| compound | theory | remark | Young's modulus [GPa] |
|---|---|---|---|
| amorphous Mg0.66B0.34O0.91N0.17 | ML-r2SCAN+rVV10 | a learned potential made the glass | 106 |
| a-Tl5Ge25Sb45Te25 (at.%) | ML-r2SCAN+rVV10 | a learned potential made the glass | 31.9 |
| a-(SiO2)0.653(ZrO2)0.245(TiO2)0.082(Bi2O3)0.02 | ML-r2SCAN+rVV10 | a learned potential made the glass | 69 |
| a-Si0.76Zr0.13W0.11O0.906N0.803 | ML-r2SCAN+rVV10 | a learned potential made the glass | 140 |